Estimates, from a fitted model

Each compound, then its ML-estimated ΔH_f [eV/at.]
La2Sn2S7 is -1.45
Ca23Y4Co6 is -0.07
DyIS is -2.05
NdSeF is -3.16
LiH2 is -0.28
lutetium bromide is -2.12
strontium nitride is -0.70
RbBrO2F2 is -1.16